ML-r2SCAN meta-GGA gives Ca4PdAg3 (space group #123) a cohesive energy of 3.00 eV/atom. ML-r2SCAN meta-GGA predicts that ZnAlCrS4 (space group #74) has a cohesive energy of 4.06 eV/atom. ML-r2SCAN meta-GGA predicts that K8NaYTi3As8 (space group #16) has a cohesive energy of 3.19 eV/atom. ML-r2SCAN meta-GGA gives Mg2ZrGe3O10 (space group #62) a cohesive energy of 5.53 eV/atom. ML-r2SCAN meta-GGA gives Rb2NaPuCl4 (space group #10) a cohesive energy of 3.48 eV/atom. ML-r2SCAN meta-GGA predicts that Zr3Ni2Fe (space group #65) has a cohesive energy of 5.38 eV/atom. ML-r2SCAN+rVV10 gives C4Li6Cs2Mo4N6O13 (space group #2) a cohesive energy of 5.38 eV/atom. ML-r2SCAN+rVV10 gives Cs4TlSn2I11 (space group #139) a cohesive energy of 2.67 eV/atom. ML-r2SCAN+rVV10 gives TaGe7BrF24 (space group Pmna) a cohesive energy of 4.36 eV/atom. ML-r2SCAN meta-GGA gives NbNi5Fe2 (space group #139) a cohesive energy of 5.01 eV/atom. ML-r2SCAN meta-GGA gives Al8O (space group #139) a cohesive energy of 3.96 eV/atom. ML-r2SCAN meta-GGA gives ThNaAsO (space group #139) a cohesive energy of 5.43 eV/atom. ML-r2SCAN meta-GGA gives Zr3Pd2Zn9 (space group #71) a cohesive energy of 3.14 eV/atom. ML-r2SCAN meta-GGA predicts that Hf2GeO2 (space group #2) has a cohesive energy of 6.96 eV/atom. ML-r2SCAN meta-GGA gives Ca3Al2In3Ge2 (space group #1) a cohesive energy of 3.29 eV/atom. ML-r2SCAN meta-GGA predicts that Y4COCr2 (space group #10) has a cohesive energy of 5.14 eV/atom.